Estimates for ideal, clean interfaces

Within surrogate r2SCAN+rVV10, RbCl(100) (Fm-3m) grown on Ba4As2O(001) (I4/mmm) is found to have a work of separation of 0.34 J/m².